These calculated values have been blurred a little, so none is exact

approximate HSE06 hybrid DFT gives the Vac_C-O_C associate in 3C-CSi (space group F-43m) a pair binding energy for Fermi energy at mid-gap (positive = bound) of 0.02 eV.

approximate HSE06 hybrid DFT predicts that interstitial N next to interstitial N in monoclinic HfO2 (space group P21/c) (remark: N_i can rearrange into a lower defect) has a pair binding energy for neutral pair from neutral constituents (positive = bound) of 3.19 eV.

approximate HSE06 hybrid DFT gives N on Si's site next to interstitial H in diamond cubic Si (space group Fd-3m) a pair binding energy for neutral pair from neutral constituents (positive = bound) of 2.52 eV.

approximate HSE06 hybrid DFT gives C on Al's site next to interstitial H in alpha-Al2O3 (space group R-3c) (remark: C_Al–H_i(-4) can rearrange into a lower defect; some electrons of C_Al–H_i(-4) may be the host's own; C_Al–H_i(-4) may not be converged; the host may rearrange around C_Al(-3)) a pair binding energy for C_Al′′′ + Hᵢ′ -> (C_Al-Hᵢ)′′′′ (positive = bound) of 2.24 eV.